# Properties predicted by machine learning for materials that may not exist

Nb5Si3 on InP(110) was studied in ML-r2SCAN, where its γ_int equals 1.0 J/m².
Within ML-r2SCAN, the Ge(110)–PtAl₂ interface is found to have a γ_int of 0.9 J/m².